Surrogate-model predictions

compound  system  theory  remark  result
4H-SiC  S substituting for C next to the S_Si substitutional defect  ML-estimated HSE06  shallow levels aren't counted  (+2/+1) level measured from the valence band maximum 2.31 eV
baddeleyite-type HfO2  first-neighbour pair formed by Lu at a site normally held by Hf and the Hf_O substitutional defect  surrogate HSE06  shallow levels aren't counted  E(+3/+1) − E_VBM 3.37 eV
sapphire (Al2O3)  one K atom in place of a host Al atom paired with the Ba_Al substitutional defect at nearest-neighbour distance  ML-estimated HSE06  shallow levels aren't counted  transition level above valence band (-1/-2) 2.39 eV
wurtzite GaN  interstitial Zr with charge 0  surrogate r2SCAN  -  kinetic barrier to long-range diffusion 1.59 eV
silicon  interstitial Na atom and an extra Cl atom between lattice sites on neighbouring sites  ML-HSE06  -  pair binding energy at total charge +1 0.31 eV
monoclinic ZrO2  single Lu atom replacing Zr paired with the Cl interstitial at nearest-neighbour distance  ML-predicted HSE06  shallow levels aren't counted  0/-1 thermodynamic level (from VBM) 2.61 eV